Estimates, from a fitted model

# ML-estimated Debye temperature [K]; ML-estimated heat conductivity [W m⁻¹ K⁻¹]
Im-3 Sr0.92Ni4Sn4.5As7.5 is 290 9
LuPt is 207 40
Cu4Gd3P4 is 325 5.4
SrMn0.9Ga0.1Sn is 230 1.9
Gd3OsS7 is 275 1.7
LaMnGe3 is 269 8
Ce2Ti4Si4Ag9 is 251 3.9
LaCo2 is 212 11
Mo0.85Rh0.15Si2.067 is 700 12
Li4Zr0.05Ti4.95O12 is 673 3.2
TaReGa is 338 12
CuIn2S4 is 252 2.0
YCu2Sb2Se2O4 is 258 1.4
Hg0.63Zn0.37S is 205 1.0
VNiAs is 359 3.5
HfSc5 is 301 14